Output of a DFT surrogate (not simulated directly).

Calculations on the (210) surface of Ba2SrWO6 (Fm-3m) with ML-r2SCAN yield an E_surf of 0.94 J/m^2.
With ML-r2SCAN, we obtain for a K₂ZnB₆O₁₁(100) slab (C2/c, #15) an E_surf of 0.44 J/m^2.
With ML-r2SCAN+D4, we obtain for an Y₂Th(0001) slab (R3̄m, #166) an E_surf of 1.05 J/m^2.
Calculations on the (20-21) surface of Ag3Bi4Te8 (P-3m1) with ML-r2SCAN+rVV10 yield an E_surf of 0.43 J/m^2.
With ML-r2SCAN, we obtain for the (112) surface of NdAu2O4 (I41/a) an E_surf of 1.30 J/m^2.
Calculations on the (310) surface of MnGeO4 (I41md) with ML-r2SCAN+U yield an E_surf of 1.39 J/m^2.
With ML-r2SCAN+rVV10, we obtain for the (010) surface of Sc2Cr2GeRh6Se17 (P-1) an E_surf of 0.85 J/m^2.
With ML-r2SCAN, we obtain for the (20-1) surface of Hf2SiN4 (C2/m) an E_surf of 1.22 J/m^2.